Machine-learning estimates, not calculations

{"formula": "P21/c HfO2(11-1) deposited on F-43m YPtSb(100)", "xc": "surrogate r²SCAN+rVV10", "separation work [J/m2]": 1.1}
{"formula": "R-3m RbDyO2(0001) deposited on F-43m InP(100)", "xc": "surrogate r²SCAN+rVV10", "separation work [J/m2]": 0.4}
{"formula": "NiAl(110) bonded to Li2O(111)", "xc": "surrogate r²SCAN+rVV10", "remark": "this method failed a lab check: a work of adhesion's change between two substrates", "ideal work of separation (W_sep) [J/m2]": 0.6}
{"formula": "Pnma Sb2S3(101) deposited on Pnma LaFeO3(100)", "xc": "surrogate r²SCAN+rVV10", "separation work [J/m2]": 0.6}
{"formula": "Pmn21 Cu2MgSiSe4(010) deposited on C2/c ZrMo2O8(20-1)", "xc": "surrogate r²SCAN+rVV10", "separation work [J/m2]": 0.6}
{"formula": "I-43d Cu15Si4(110) on Pm-3m Ca3PN(110)", "xc": "surrogate r²SCAN+rVV10", "remark": "this method failed a lab check: work of separation", "separation work [J/m2]": 2}
{"formula": "P6/mmm SrAg5(10-10) deposited on P4/mmm MnPt(101)", "xc": "surrogate r²SCAN+rVV10", "separation work [J/m2]": 2.3}
{"formula": "Fm-3m CoSi2(110) on P6/mmm ZrB2(10-11)", "xc": "surrogate r²SCAN+rVV10", "separation work [J/m2]": 3.7}